These calculated values have been blurred a little, so none is exact.

The entry for migration of the Be<sub>Zn</sub>–v<sub>Zn</sub> pair in zinc selenide (ZnSe) (doubly negative) records the approximate DFT-HSE06 migration barrier (in all three dimensions) as 2.0 eV.
For a system consisting of Tl in place of Ge or Si at the interface of Ge on Si(001) (1.69×10¹⁴ per cm²), the approximate DFT-HSE06 segregation energy (from the interior of Si) is -0.55 eV.
For reference, the approximate DFT-HSE06 migration barrier (within the (0 0 1) plane) for K<sub>i</sub> diffusion in hexagonal boron nitride (singly positive) is 0.19 eV.
At the approximate DFT-HSE06 level, the migration barrier (in all three dimensions) for Ge migration by the interstitial mechanism in AlAs (F-43m, zinc-blende, charge +2) is about 1.68 eV.
The value we adopt for the approximate DFT-r2SCAN energy relative to the main interface site (in place of Ga, in the second atomic layer of In0.5Ga0.5As) of Cd_Al, Cd_Ga or Cd_In at the In<sub>0.5</sub>Al<sub>0.5</sub>As/In<sub>0.5</sub>Ga<sub>0.5</sub>As(001) interface (1.44 x 10^14 cm^-2) is about 0.00 eV.
System: Ge on La's site next to Ge on La's site in hexagonal La2O3 (P-3m1); functional: approximate DFT-HSE06; binding energy (positive if they attract) (between neutral defects): 2.5 eV.
The predicted electron barrier from the first layer into the second for the interface of CdSTe (62.5% Te) with Cd<sub>0.0625</sub>Mg<sub>0.9375</sub>Se<sub>0.375</sub>Te<sub>0.625</sub> on CdS<sub>0.375</sub>Te<sub>0.625</sub>(001), using approximate HSE06 + spin-orbit coupling, is about 1.0 eV.
System: GaAs0.9375Sb0.0625/AlAs0.6875Sb0.3125 on AlAs0.6875Sb0.3125(001); functional: approximate HSE06 + spin-orbit coupling; hole barrier from the first layer into the second: about 0.5 eV.
Within the approximate DFT-HSE06 approximation, the binding energy (positive if they attract) (between neutral defects) for Sr substituting for Zr paired with Sr substituting for Zr in m-zirconia (remark: the host may rearrange around Sr_Zr–Sr_Zr(0); the host may rearrange around Sr_Zr(0)) takes the value 1.44 eV.
If you need the upper bound on the migration barrier (in all three dimensions) for Ca<sub>i</sub> diffusion in rutile titanium dioxide (doubly positive) (remark: The test that the top is a first-order saddle didn't settle), approximate DFT-r2SCAN gives 1.8 eV.
As for Ru<sub>i</sub> diffusion in indium phosphide (InP) (singly positive, unpaired electrons: 3) (remark: The search reached its limit of time before it had tried every likely hop, so a lower path is likelier than usual), the migration barrier (in all three dimensions) with approximate DFT-HSE06 comes out at about 0.4 eV.
Approximate HSE06 + spin-orbit coupling predicts the electron barrier from the first layer into the second for the interface of Hg<sub>0.3125</sub>Mg<sub>0.6875</sub>S<sub>0.0625</sub>Se<sub>0.9375</sub> with CdMgS (43.75% Cd) on InP(001) to be 0.49 eV.
The approximate DFT-HSE06 prediction for the migration barrier (in all three dimensions) of migration of the C<sub>O</sub>–v<sub>O</sub> pair in magnesium oxide (MgO) (net charge 0, unpaired electrons: 2) (remark: If the spin changes on the way, to 0 unpaired electrons, the barrier in r2SCAN could be as low as 3.45 eV; If the spin changes on the way, to 0 unpaired electrons, the barrier in HSE06 could be as low as 3.22 eV) is 4.0 eV.
The hole barrier obtained with approximate r2SCAN+rVV10 with HSE06 band edges for the NiSb<sub>2</sub>(010)/Sr<sub>2</sub>ZnN<sub>2</sub>(001) contact (remark: this method failed a lab check: a barrier's change between two metals on one substrate) is 0.8 eV.
The approximate DFT-r2SCAN result for the migration barrier (in all three dimensions) of Cl migration by the interstitial mechanism in ZnTe (F-43m, zinc-blende, charge +1) (remark: The final single points moved r2SCAN's barrier by -0.15 eV, so it depends on the k-points, or on which electronic state a run finds) is about 0.84 eV.
Density functional theory with approximate DFT-HSE06 puts the binding energy (positive if they attract) (between neutral defects) for interstitial O next to interstitial O in cubic Y2O3 (Ia-3) at 0.46 eV.
